Surrogate-model predictions

| Crystal | Symmetry | Case | Method | Remark | Result |
|---|---|---|---|---|---|
| ZnTe | - | Ta interstitial [+2], zinc-blende | ML-predicted r2SCAN | - | diffusion barrier 1.62 eV |
| C-type Sc2O3 | - | Li at a site normally held by Sc and one H atom in an interstitial position side by side | surrogate HSE06 | - | fixed-charge binding energy for Li_Sc(-2) + H_i(+1) → Li_Sc–H_i(-1) 1.23 eV |
| silicon | - | C at a Si site paired with an extra, interstitial Si atom | estimated HSE06 | shallow levels aren't counted | location of ε(+2/0) above the valence band edge 0.34 eV |
| α-quartz SiO2 | - | substitutional potassium on the silicon sublattice next to a Na_i interstitial | ML-estimated HSE06 | - | binding energy for K_Si(-3) + Na_i(+1) → K_Si–Na_i(-2) 3.05 eV |
| wurtzite GaN | P63mc | first-neighbour pair formed by a single Na interstitial and Hf substituting for Ga | estimated HSE06 | - | binding energy (positive if they attract) (Hf_Ga(+1) + Na_i(+1) → Hf_Ga–Na_i(+2)) -0.38 eV |
| hexagonal La2O3 | - | Be on La's site next to S on O's site | ML-HSE06 | - | complex binding energy for total charge +1 1.88 eV |
| HfZrO4 | Pc | La on Hf's site next to interstitial Fe, an ordered alloy | ML-predicted HSE06 | - | binding energy for La_Hf(-1) + Fe_i(+2) → La_Hf–Fe_i(+1) 0.6 eV |
| rutile SnO2 | - | C on O's site next to Lu on Sn's site | surrogate HSE06 | - | binding energy associated with C_O(+6) + Lu_Sn(-1) → C_O–Lu_Sn(+5) 3.48 eV |
| monoclinic HfO2 | P21/c | single Ca atom replacing Hf next to substitutional Si on the O site | ML-HSE06 | - | binding energy of the +4 complex 3.45 eV |
| zinc-blende GaP | - | Be on Ga's site next to interstitial Cl | ML-predicted HSE06 | shallow levels aren't counted | ε(-1/-2) measured down from the conduction band edge 0.48 eV |
| diamond (C) | - | carbon atom at an interstitial site next to a Mn_i interstitial | ML-estimated HSE06 | - | binding energy with pair and constituents neutral 5.68 eV |
| 4H-SiC | - | Be at a Si site paired with Fe substituting for C | ML-HSE06 | shallow levels aren't counted | E(+1/0) − E_VBM 0.44 eV |
| hexagonal BN | - | zirconium on the boron site paired with interstitial chromium | estimated HSE06 | - | association energy for Zr_B(+1) + Cr_i(+1) → Zr_B–Cr_i(+2) -0.15 eV |
| Si2N2O | Cmc21 | S_N substitutional defect and substitutional Y on the Si site on neighbouring sites | surrogate HSE06 | - | energy gain upon S_N(+1) + Y_Si(-1) → S_N–Y_Si(0) 1.28 eV |
| zinc-blende AlAs | - | Cu_Al-Mn_Al complex | estimated HSE06 | - | neutral-state association energy 0.36 eV |
| crystalline InGaZnO4, with Ga and Zn ordered in rows | - | interstitial H atom and one K atom in place of a host Ga atom on neighbouring sites | surrogate HSE06 | - | binding energy (positive if they attract) (K_Ga(-1) + H_i(+1) → K_Ga–H_i(0)) 1.06 eV |
| alpha-Al2O3 | - | O vacancy paired with interstitial Li | ML-estimated HSE06 | shallow levels aren't counted | ε(0/-1) − E_V 7.37 eV |
| zinc-blende SiGe | - | Sn_Ge-Cu_i complex, an ordered alloy | ML-estimated HSE06 | - | energy released by the reaction Sn_Ge(0) + Cu_i(+1) → Sn_Ge–Cu_i(+1) 0.11 eV |
| wurtzite AlN | P63mc | one N atom in place of a host Al atom and one Mg atom in place of a host Al atom side by side | ML-estimated HSE06 | - | association energy for Mg_Al(-1) + N_Al(-3) → Mg_Al–N_Al(-4) -0.95 eV |
| CuAu-I ordered InGaAs2 | P-4m2 | Ag on Ga's site next to Mo on Ga's site, an ordered alloy | estimated HSE06 | shallow levels aren't counted | energy of the 0/-1 transition above the valence band top 0.21 eV |
| BAs | - | Pt interstitial in charge state 0, zinc-blende | ML-predicted HSE06 | - | energy barrier for diffusion (excluding formation) 1.15 eV |
| β-Ga2O3 | - | Cl atom at an interstitial site beside substitutional C on the O sublattice | surrogate HSE06 | - | binding energy of the neutral pair 1.01 eV |
| In2O3 | Ia-3 | Nb on interstitial sites [+1], bixbyite | ML-estimated HSE06 | - | migration barrier 1.73 eV |
| cubic Y2O3 | Ia-3 | substitutional Si on the Y sublattice beside a Cu atom occupying an Y site | ML-estimated HSE06 | - | binding energy for E_F pinned at the conduction band's bottom 0.18 eV |